Estimates, from a fitted model

For each compound: ML-estimated static dielectric constant ε_s; ML-estimated polycrystalline bulk modulus [GPa]; ML-estimated band gap [eV]
SmTaTiS6, 45.2 56 0.72
Ca2NiSi2O7, 11.4 110 5.2
Cd3NiO4, 16.7 150 2.1
CaH4WO6 [C2/c], 8.0 47 4.5
CaTa2Zn3O9, 24.7 150 4.2
Cs0.92Rb0.08Br, 6.6 16 6.9
Ca4CeB3O10, 10.4 110 4.5
Ba5Ta3.54Nb0.46O15, 29.4 120 4.1
CaGaBiO4, 17.1 65 3.2
Mg2Zr2Nb2Ge6O23, 14.4 170 4.3
Sr4SBr6, 9.2 30 4.9
Sr3ZnSb2O9 [P-3m1], 17.6 140 4.1
Sr2MgSi0.8Ge1.2O7 [P-421m], 8.4 100 5.8
Sc2HgS4, 17.4 80 1.7
Y6Se8S, 16.2 66 2.1
Ba2O6PrTa, 40.3 140 4.3